Im$\bar{3}$m Li(100) on top of R$\bar{3}$ Ba$_2$BiSbO$_6$(10$\bar{1}$4) by ML-r2SCAN+rVV10 (remark: this method failed a lab check) => W$_{sep}$ 2.2 J/m2
R$\bar{3}$ Ba$_2$BiSbO$_6$(10$\bar{1}$4) on top of Fm$\bar{3}$m YP(100), fit 2 by ML-r2SCAN+rVV10 (remark: this method failed a lab check) => W$_{sep}$ 1.2 J/m2